ML estimates for real and hypothetical materials.

| Formula | Theory | Remark | Volumetric mass density [g cm⁻³] |
|---|---|---|---|
| a-Ga₂₂.₅Y₁₀.₁Hf₆.₂O₆₁.₂ | ML-r2SCAN+rVV10 | a learned potential made the glass | 5.99 |
| a-GeSiSe (atomic ratio Ge:Si:Se = 10:27:63) | ML-r2SCAN+rVV10 | a learned potential made the glass | 3.48 |
| a-LaGeSe (atomic ratio La:Ge:Se = 28:22:50) | ML-r2SCAN+rVV10 | a learned potential made the glass | 5.54 |
| a-Ti₂₀.₁La₇.₈Ge₃.₁Ta₃.₁O₆₅.₉ | ML-r2SCAN+rVV10 | a learned potential made the glass | 5.09 |
| amorphous Ge62Sn38 oxide | ML-r2SCAN+rVV10 | a learned potential made the glass | 4.90 |
| a-Si₂₀.₃Ba₁₂Sr₇.₆O₆₀.₂ | ML-r2SCAN+rVV10 | a learned potential made the glass | 4.00 |
| a-Si–B–O–N (21 at.% Si, 18.6 at.% B, 41 at.% O and 19.3 at.% N) | ML-r2SCAN+rVV10 | a learned potential made the glass | 2.21 |
| amorphous Si92Ca8 oxynitride with 17% N | ML-r2SCAN+rVV10 | a learned potential made the glass | 2.46 |
| amorphous Si41Ta37Zr22 oxynitride with 33% N | ML-r2SCAN+rVV10 | a learned potential made the glass | 5.75 |
| a-Si–Ti–O–N (34.8 at.% Si, 5.7 at.% Ti, 16.7 at.% O and 42.9 at.% N) | ML-r2SCAN+rVV10 | a learned potential made the glass | 3.05 |
| amorphous Hf78B22 oxynitride with 31% N | ML-r2SCAN+rVV10 | a learned potential made the glass | 8.66 |
| a-Ba₂₂.₇La₂₁.₈O₅₅.₅ | ML-r2SCAN+rVV10 | a learned potential made the glass | 5.71 |
| a-SnGaSiSe (atomic ratio Sn:Ga:Si:Se = 34:22:36:8) | ML-r2SCAN+rVV10 | a learned potential made the glass | 4.92 |
| a-Te₁₇.₇Nb₁₀.₆Bi₃.₉O₆₇.₈ | ML-r2SCAN+rVV10 | a learned potential made the glass | 5.54 |
| a-Zr₂₆.₃Te₇O₆₆.₇ | ML-r2SCAN+rVV10 | a learned potential made the glass | 5.44 |
| amorphous Bi57Si43 oxide | ML-r2SCAN+rVV10 | a learned potential made the glass | 6.37 |
| a-W₁₁.₂Sn₁₀.₉Si₇.₄O₇₀.₄ | ML-r2SCAN+rVV10 | a learned potential made the glass | 5.13 |
| a-Zr₂₄.₇Si₆Ti₂.₇O₆₆.₇ | ML-r2SCAN+rVV10 | a learned potential made the glass | 4.81 |
| amorphous Ge55Ti32Nb8Si5 oxide | ML-r2SCAN+rVV10 | a learned potential made the glass | 3.71 |
| amorphous Hf88Bi6Zr6 oxide | ML-r2SCAN+rVV10 | a learned potential made the glass | 9.28 |
| a-Sc₁₆P₁₅Ca₃.₈O₆₅.₂ | ML-r2SCAN+rVV10 | a learned potential made the glass | 3.16 |
| amorphous Ta77Ge18Al5 oxide | ML-r2SCAN+rVV10 | a learned potential made the glass | 6.74 |
| a-Sr₂₀Si₁₅.₉La₄.₉O₅₉.₂ | ML-r2SCAN+rVV10 | a learned potential made the glass | 4.13 |
| amorphous CoAlB alloy (atomic ratio Co:Al:B = 76:11:13) | ML-r2SCAN meta-GGA | a learned potential made the glass | 7.81 |